Compound & Space group & Method & Electronic contribution to the dielectric constant \\
\hline
cubic Ba$_2$Ta$_2$O$_7$ & Fd-3m, No. 227 & ML-PBE0 & 4.42 \\
trigonal La$_2$SrTh$_2$O$_8$ & P3m1, No. 156 & ML-DFT (r2SCAN) & 4.21 \\
trigonal Ca$_3$Ir$_2$H$_{12}$ & P-3m1, No. 164 & ML-hybrid DFT (HSE06) & 3.99 \\
Sr2CoTaO6 & P-1 & ML-r²SCAN and r²SCAN+rVV10 & 5.74 \\
Tl3NpO4(OH)2·3H2O & C2/c & ML-hybrid DFT (HSE06) & 3.46 \\
orthorhombic LiRhGeS$_4$ & Imma, No. 74 & ML-hybrid DFT (HSE06) & 7.57 \\
hexagonal KGe$_3$TaO$_9$ & P-6c2, No. 188 & ML-DFT (r2SCAN) & 2.99 \\
orthorhombic BeZnP$_4$ & C222$_1$, No. 20 & ML-hybrid DFT (HSE06) & 8.8 \\